Estimates for ideal, clean interfaces

crystal	functional	work per unit area to separate the interface into two free surfaces [J/m^2]
I-4 Ti3Ge(101) on Pm-3m BaNbO3(111)	ML-r2SCAN+rVV10	2.66